Ba4H4IBr3 (No. 187) by ML-HSE06 => high-frequency relative permittivity 3.67
MnSiP5 (C2/m) by ML-r²SCAN => high-frequency relative permittivity 17.5
WS(VS4) (No. 33) by ML-HSE06, on the structure from r2SCAN+U => high-frequency relative permittivity 8.8
tin niobate (SnNb2O6) (No. 9) by ML-HSE06 => high-frequency relative permittivity 5.52
Sr4Zr3GeO12 (No. 160) by ML-HSE06 => high-frequency relative permittivity 3.91
NiFe2(SO4)2 (P21/c) by ML-HSE06 => high-frequency relative permittivity 3.10
ZnBeSe2 (P2) by ML-r²SCAN => high-frequency relative permittivity 6.00
Ag3NbTe2S2 (No. 35) by ML-HSE06 => high-frequency relative permittivity 5.66
YSiPO6 (No. 149) by ML-r²SCAN => r2SCAN high-frequency relative permittivity 3.35
stannite-type copper zinc silicon selenide by ML-r2SCAN and PBEsol+U => high-frequency relative permittivity 9.4
Na3ScBi2S6 (No. 71) by ML-HSE06 => high-frequency relative permittivity 7.03
Dy(OH)2F (No. 9) by ML-r2SCAN and r2SCAN+rVV10 => high-frequency relative permittivity 2.96
InMn(CO3)2 (No. 2) by ML-HSE06 => high-frequency relative permittivity 3.28
PZn2H (No. 19) by ML-r²SCAN => high-frequency relative permittivity 9.5
GaTa3O9 (No. 11) by ML-HSE06 => high-frequency relative permittivity 4.35
elpasolite Rb2NaErF6 by ML-r²SCAN => high-frequency relative permittivity 2.04